## intermetallic Sr4TlSn3 (#25), Tl–Sn antisite pair, charge: 0
ML-DFT (r2SCAN) results
energy cost of swapping two nearby atoms: 0.15 eV